compound & symmetry & system & functional & remark & result \\
\hline
CsNaO & I4/mmm & - & ML-r2SCAN+rVV10 & - & electron band mass 0.40 mₑ \\
amorphous Si0.7B0.3O1.85 on monolayer MoS2 & - & - & ML-r2SCAN with hybrid band edges & a learned potential made the glass; this method failed a lab check & conduction band discontinuity (Si$_{0.7}$B$_{0.3}$O$_{1.85}$ relative to MoS$_{2}$) 3.46 eV \\
Na4Ti2Bi2Te6S3 & C2/m & - & ML-r2SCAN+rVV10 & - & electron band mass 1.24 mₑ \\
Ba$_{23}$SrBi$_{15}$O$_{60}$(NO$_{4}$) & R3m & (10-11) face & an ML model of the study of adsorption in HSE06+D4 (starting from r2SCAN's structures) & - & oxygen adsorption energy E$_{ads}$ at the HSE06-D4 level 2.54 eV \\
TiV$_{2}$Co$_{8}$ & C2/m & - & ML-r²SCAN & - & predicted VBM–CBM gap 0.00 eV \\
amorphous Sb64Ti25Mg11 oxynitride with 23% N & - & - & an ML model of a learned potential & - & density ρ 4.93 g/cm^3 \\
amorphous GaSiS (atomic ratio Ga:Si:S = 6:19:75) & - & - & an ML model of a learned potential & - & density ρ 1.88 g/cm^3 \\
SrSnO$_{3}$/La$_{0.5}$Y$_{0.5}$ScO$_{3}$ heterojunction grown on SrSnO$_{3}$(001) & - & - & an ML model of a dielectric-dependent hybrid + SOC & this method failed a lab check & CBO (La$_{0.5}$Y$_{0.5}$ScO$_{3}$ − SrSnO$_{3}$) 2.62 eV \\